trigonal Dy2N2O2Te [P-3m1], (0001) surface, from the bulk band edges; ML-HSE06 (remark: 4f levels left out); ionization energy: 5.16 eV
monoclinic Ca3N6TiZr2 [C2/m], (20-1) surface, from the bulk band edges; ML-r²SCAN; ionization energy: 3.10 eV
monoclinic BBiCo2O10S2 [P21/m], (011) surface, from the bulk band edges; ML-HSE06; ionization energy: 8.19 eV
monoclinic Cu4GeS4 [P21/c], (11-1) surface, from the bulk band edges; ML-HSE06; ionization energy: 5.69 eV
orthorhombic tin monoxide [Cmcm], (100) surface, from the bulk band edges; ML-HSE06; ionization energy: 4.98 eV
RbGdHfO4 [P-421m], (100) surface, from the bulk band edges; ML-HSE06; ionization energy: 5.01 eV
monoclinic Ca2HfN4Sn [P2/m], (11-2) surface, from the bulk band edges; ML-HSE06; ionization energy: 4.19 eV
trigonal LaMoO8P2 [P-3m1], (11-21) surface, from the bulk band edges; ML-HSE06; ionization energy: 6.59 eV
cubic Cs7Cu7O4 [Im-3], (100) surface, from the bulk band edges; ML-r²SCAN; ionization energy: 2.14 eV
trigonal BaO6PdW [P312], (11-20) surface, from the bulk band edges; ML-r²SCAN; ionization energy: 6.85 eV
Al2AsSb [P-4m2], (112) surface, from the bulk band edges; ML-HSE06; ionization energy: 5.24 eV
rhombohedral AgB6BaLi3O12 [R-3], (0001) surface, from the bulk band edges; ML-r²SCAN; ionization energy: 4.73 eV
orthorhombic CoNa5O4 [Pnnm], (110) surface, from the bulk band edges; ML-r²SCAN; ionization energy: 3.31 eV
triclinic BiGe2O3P4RhSe14 [P-1], (101) surface, from the bulk band edges; ML-HSE06; ionization energy: 6.25 eV
hexagonal molybdenum dinitride [P63/mmc], (10-12) surface, from the bulk band edges; ML-r²SCAN; ionization energy: 4.82 eV
monoclinic LiO8Ta3 [P21/c], (001) surface, from the bulk band edges; ML-HSE06; ionization energy: 10.18 eV
ScZrO4 [P-1], (010) surface, from the bulk band edges; ML-r²SCAN; ionization energy: 6.11 eV
hexagonal AgAuCr2Se4 [P-6m2], (11-21) surface, from the bulk band edges; ML-HSE06; ionization energy: 5.72 eV
CdSc2O4 [Pnma], (100) surface, from the bulk band edges; ML-HSE06; ionization energy: 6.28 eV
BaCuP [P213], (111) surface, from the bulk band edges; ML-HSE06; ionization energy: 3.15 eV
Be4As2Te [P42/nmc], (001) surface, from the bulk band edges; ML-r²SCAN; ionization energy: 4.79 eV
orthorhombic Fe2O5Sr3 [Cmmm], (131) surface, from the bulk band edges; ML-HSE06; ionization energy: 3.73 eV
monoclinic Ca2HfNbO6 [P21/c], (10-1) surface, from the bulk band edges; ML-HSE06; ionization energy: 3.46 eV
monoclinic Ba2BiDyO6 [P2], (100) surface, from the bulk band edges; ML-r²SCAN (remark: 4f levels left out); ionization energy: 5.75 eV